Machine-learning estimates, not calculations

Within surrogate HSE06, Ge on Al's site next to Si on O's site in θ-Al2O3 is found to have a binding energy (positive if they attract) (Ge_Al(+1) + Si_O(-1) → Ge_Al–Si_O(0)) of 1.95 eV.
Sc on Ga's site next to interstitial N in wurtzite GaN (P63mc) was studied in estimated HSE06, where its binding energy (positive if they attract) (Sc_Ga(0) + N_i(+2) → Sc_Ga–N_i(+2)) equals 0.28 eV.
The Zn_La substitutional defect in the first coordination shell of the Ge-on-La substitution in hexagonal La2O3 was studied in surrogate HSE06, where its binding energy associated with Ge_La(-3) + Zn_La(-1) → Ge_La–Zn_La(-4) equals 0.13 eV.
Within estimated HSE06, Al on C's site next to B on C's site in 4H-SiC is found to have a binding energy evaluated at the conduction band's bottom of -0.5 eV.
Cr on C's site next to N on C's site in cubic diamond (C) was studied in ML-estimated HSE06, where its binding energy (attraction positive) for Cr_C(0) + N_C(-1) → Cr_C–N_C(-1) equals 3.03 eV.
Interstitial copper next to interstitial vanadium in ferroelectric orthorhombic hafnium oxide was studied in estimated hybrid DFT (HSE06), where its E_bind for Cu_i• + vanadium_i′ ⇌ (Cu_i-vanadium_i)× (isolated defects minus complex) equals 0.8 eV.
A complex of W occupying one Zr site and Fe at an interstitial site at nearest-neighbour separation in monoclinic ZrO2 (P21/c) was studied in ML-estimated HSE06, where its binding energy (positive if they attract) (Fermi level at the host's own trapped hole's level) equals -0.98 eV.
C on O's site next to Ge on Ga's site in β-Ga2O3 was studied in ML-predicted HSE06, where its energy gain upon C_O(-2) + Ge_Ga(+1) → C_O–Ge_Ga(-1) equals 1.61 eV.